Estimates from a network trained on simulations:

- Zn4CrSe5 (Cm): ML-DFT (r2SCAN) transverse sound speed 1.9 km/s
- RbErS$_2$ (R-3m, #166), at 300 K: ML-r2SCAN+rVV10 lattice thermal conductivity (c) 3.1 W/(m K)